Machine-learning estimates for possibly hypothetical materials

With ML-r2SCAN+rVV10, we obtain for amorphous Al₀.₇₁Si₀.₂₂Sr₀.₀₇O₁.₅₇₅ (remark: a learned potential made the glass) a density ρ of 3.04 g/cc.
Calculations on amorphous InSiTe (atomic ratio In:Si:Te = 6:40:54) with ML-r2SCAN+rVV10 (remark: a learned potential made the glass) yield a density ρ of 4.36 g/cc.
With ML-r2SCAN, we obtain for CrHfB glass (atomic ratio Cr:Hf:B = 78:5:17) (remark: a learned potential made the glass) a density ρ of 7.17 g/cc.
With ML-r2SCAN+rVV10, we obtain for amorphous GaGeTeSe (atomic ratio Ga:Ge:Te:Se = 13:37:19:31) (remark: a learned potential made the glass) a density ρ of 5.07 g/cc.
Calculations on amorphous Al<sub>14.5</sub>La<sub>14.9</sub>Mg<sub>13.2</sub>O<sub>57.4</sub> with ML-r2SCAN+rVV10 (remark: a learned potential made the glass) yield a density ρ of 4.54 g/cc.
With ML-r2SCAN+rVV10, we obtain for amorphous Nb<sub>12.8</sub>Bi<sub>11.2</sub>Hf<sub>4.5</sub>W<sub>3.5</sub>O<sub>68.1</sub> (remark: a learned potential made the glass) a density ρ of 6.63 g/cc.
With ML-r2SCAN+rVV10, we obtain for amorphous Al53Sr38P9 oxide (remark: a learned potential made the glass) a density ρ of 3.56 g/cc.
With ML-r2SCAN+rVV10, we obtain for amorphous Ga48Bi34Ge18 oxide (remark: a learned potential made the glass) a density ρ of 6.33 g/cc.
With ML-r2SCAN, we obtain for amorphous Ni78B16Ta6 (remark: a learned potential made the glass) a density ρ of 9.51 g/cc.
Calculations on amorphous Zn<sub>20.3</sub>Ga<sub>12.7</sub>Sn<sub>9.3</sub>O<sub>57.8</sub> with ML-r2SCAN+rVV10 (remark: a learned potential made the glass) yield a density ρ of 5.79 g/cc.
Calculations on WFeB glass (atomic ratio W:Fe:B = 79:7:14) with ML-r2SCAN (remark: a learned potential made the glass) yield a density ρ of 16.65 g/cc.
With ML-r2SCAN, we obtain for FeGeB glass (atomic ratio Fe:Ge:B = 79:7:14) (remark: a learned potential made the glass) a density ρ of 7.48 g/cc.
Calculations on amorphous B<sub>21.3</sub>Si<sub>8.7</sub>Hf<sub>8</sub>O<sub>55.2</sub>N<sub>6.8</sub> with ML-r2SCAN+rVV10 (remark: a learned potential made the glass) yield a density ρ of 3.73 g/cc.
With ML-r2SCAN+rVV10, we obtain for amorphous TaGeSb (atomic ratio Ta:Ge:Sb = 34:41:25) (remark: a learned potential made the glass) a density ρ of 9.45 g/cc.
Calculations on amorphous Sn<sub>16</sub>Ga<sub>12.5</sub>Zn<sub>10.5</sub>O<sub>61.1</sub> with ML-r2SCAN+rVV10 (remark: a learned potential made the glass) yield a density ρ of 6.02 g/cc.
Calculations on amorphous Si₀.₆₃Al₀.₂₃B₀.₁₁W₀.₀₃O₁.₈₆ with ML-r2SCAN+rVV10 (remark: a learned potential made the glass) yield a density ρ of 2.42 g/cc.